# Neural-network predictions for materials that may not exist

We ran ML-r²SCAN on a Zn$_7$Zr(001) slab (space group P4/mmm, No. 123) and found that its surface energy is 1.16 J/m2. When the (10-2) surface of TaNb3O8 (space group Pc) is calculated with ML-r²SCAN, the surface energy is 1.24 J/m2. When the (001) surface of SrFeBiH (space group P4/nmm) is calculated with ML-r²SCAN, the surface energy is 0.62 J/m2. When a GaNiCa$_4$(100) slab (space group C2/c, No. 15) is calculated with ML-r²SCAN, the surface energy is 0.58 J/m2.